ML-DFT-r2SCAN predicts that Sm2I3ClO (C2/c) has a longitudinal elastic wave velocity (v_l) of 2.80 km/s.
ML-DFT-r2SCAN gives Ti2V3W (R-3m) a longitudinal elastic wave velocity (v_l) of 5.29 km/s.
ML-DFT-r2SCAN predicts that Ca3Si2GeRu3Rh3 (P31m) has a longitudinal elastic wave velocity (v_l) of 5.06 km/s.
ML-r²SCAN+rVV10 gives BiIn2GaS6 (C2/c) a longitudinal elastic wave velocity (v_l) of 3.28 km/s.
ML-r²SCAN+U predicts that Fe3Cr2Si3S12 (Cc) has a longitudinal elastic wave velocity (v_l) of 5.88 km/s.
ML-DFT-r2SCAN gives La5Mo2C7 (Cmmm) a longitudinal elastic wave velocity (v_l) of 5.27 km/s.
ML-r²SCAN+rVV10 gives PbCaS2 (R-3m) a longitudinal elastic wave velocity (v_l) of 4.59 km/s.
ML-r²SCAN+rVV10 gives Cr4Te5 (P-3m1) a longitudinal elastic wave velocity (v_l) of 3.72 km/s.
ML-DFT-r2SCAN predicts that Ba5Ho8Zn4Te21 (I4/m) has a longitudinal elastic wave velocity (v_l) of 3.25 km/s.
ML-DFT-r2SCAN predicts that Sc7Al2In7Cu2Ni10 (Cmm2) has a longitudinal elastic wave velocity (v_l) of 5.21 km/s.
ML-DFT-r2SCAN gives Cs2Al3 (I4/mmm) a longitudinal elastic wave velocity (v_l) of 3.42 km/s.
ML-DFT-r2SCAN predicts that Ba5Lu4Be2Si6 (Imm2) has a longitudinal elastic wave velocity (v_l) of 3.88 km/s.